In0.4375Ga0.5625Sb/aluminum arsenide heterojunction grown on InAs(001); ML-HSE06 with spin–orbit coupling (remark: this method failed a lab check); electron barrier from the first layer into the second -0.07 eV
In0.1875Ga0.8125As0.25Sb0.75/Al0.375Ga0.625As0.0625Sb0.9375 heterojunction grown on In0.125Al0.875Sb(001); ML-HSE06 with spin–orbit coupling (remark: this method failed a lab check); electron barrier from the first layer into the second 0.59 eV
In0.75Al0.1875Ga0.0625As0.5P0.5/In0.1875Al0.25Ga0.5625As on InP(001); ML-HSE06 with spin–orbit coupling (remark: this method failed a lab check); electron barrier from the first layer into the second 0.05 eV
ZnSe0.6875Te0.3125/In0.625Al0.1875Ga0.1875P on Si0.25Ge0.75(001); ML-HSE06 with spin–orbit coupling (remark: this method failed a lab check); electron barrier from the first layer into the second -0.02 eV
GaAs0.5Sb0.5/AlAs0.9375P0.0625 heterojunction grown on GaSb(001); ML-HSE06 with spin–orbit coupling (remark: this method failed a lab check); electron barrier from the first layer into the second 0.27 eV
Hg0.25Mg0.75Se/In0.125Al0.125Ga0.75Sb on Hg0.4375Mg0.5625Se(001); ML-HSE06 with spin–orbit coupling (remark: this method failed a lab check); electron barrier from the first layer into the second 0.45 eV
Zn0.75Cd0.25S0.5Te0.5/GaAs0.3125Sb0.6875 heterojunction grown on GaSb(001); ML-HSE06 with spin–orbit coupling (remark: this method failed a lab check); electron barrier from the first layer into the second -0.33 eV
MgS0.875Te0.125/Hg0.125Zn0.625Mg0.25Se heterojunction grown on GaAs(001); ML-HSE06 with spin–orbit coupling (remark: this method failed a lab check); electron barrier from the first layer into the second -0.82 eV
Hg0.125Zn0.4375Cd0.4375S0.4375Te0.5625/Zn0.3125Cd0.25Mg0.4375Se heterojunction grown on InAs(110); ML-HSE06 with spin–orbit coupling (remark: this method failed a lab check); electron barrier from the first layer into the second 0.21 eV
GaAs/Hg0.375Zn0.3125Cd0.3125S on GaAs(001); ML-HSE06 with spin–orbit coupling (remark: this method failed a lab check); electron barrier from the first layer into the second -0.76 eV
In0.3125Al0.6875P/In0.3125Al0.6875As0.3125P0.6875 on GaAs(001); ML-HSE06 with spin–orbit coupling (remark: this method failed a lab check); electron barrier from the first layer into the second 0.11 eV
magnesium sulfide/Zn0.5Cd0.5S heterojunction grown on In0.375Al0.625As(001); ML-HSE06 with spin–orbit coupling (remark: this method failed a lab check); electron barrier from the first layer into the second -1.04 eV
indium arsenide/In0.5Ga0.5As0.5625Sb0.4375 heterojunction grown on In0.875Al0.125As(001); ML-HSE06 with spin–orbit coupling (remark: this method failed a lab check); electron barrier from the first layer into the second 0.36 eV
Zn0.75Mg0.25Se/Cd0.8125Mg0.1875Se heterojunction grown on GaAs(001); ML-HSE06 with spin–orbit coupling (remark: this method failed a lab check); electron barrier from the first layer into the second -0.68 eV
Al0.9375Ga0.0625As/CdS0.8125Se0.1875 heterojunction grown on In0.25Ga0.75As(001); ML-HSE06 with spin–orbit coupling (remark: this method failed a lab check); electron barrier from the first layer into the second -0.88 eV
In0.125Al0.875N/In0.0625Al0.1875Ga0.75N on Mg0.25Zn0.75O(10−10); ML-HSE06 with spin–orbit coupling (remark: this method failed a lab check); electron barrier from the first layer into the second -0.51 eV
In0.1875Ga0.8125As/germanium heterojunction grown on InP(001); ML-HSE06 with spin–orbit coupling (remark: this method failed a lab check); electron barrier from the first layer into the second 0.04 eV
In0.5625Al0.1875Ga0.25As/In0.125Al0.875As on Zn0.625Cd0.375Se(001); ML-HSE06 with spin–orbit coupling (remark: this method failed a lab check); electron barrier from the first layer into the second 0.54 eV
In0.4375Ga0.5625As/AlAs0.4375P0.5625 heterojunction grown on InP(001); ML-HSE06 with spin–orbit coupling (remark: this method failed a lab check); electron barrier from the first layer into the second 0.36 eV
Hg0.1875Zn0.8125Se/In0.1875Al0.8125As on In0.25Al0.75As(001); ML-HSE06 with spin–orbit coupling (remark: this method failed a lab check); electron barrier from the first layer into the second 0.65 eV
Si0.1875Ge0.8125/Si0.375Ge0.625 on Si(110); ML-HSE06 with spin–orbit coupling (remark: this method failed a lab check); electron barrier from the first layer into the second 0.00 eV
InAs0.0625P0.9375/AlAs0.75P0.25 heterojunction grown on GaAs(001); ML-HSE06 with spin–orbit coupling (remark: this method failed a lab check); electron barrier from the first layer into the second 0.22 eV
Si0.875Sn0.125/Cd0.625Mg0.375S on InP(001); ML-HSE06 with spin–orbit coupling (remark: this method failed a lab check); electron barrier from the first layer into the second 0.18 eV
In0.25Al0.5625Ga0.1875As/Zn0.375Cd0.625S heterojunction grown on GaAs(001); ML-HSE06 with spin–orbit coupling (remark: this method failed a lab check); electron barrier from the first layer into the second -0.69 eV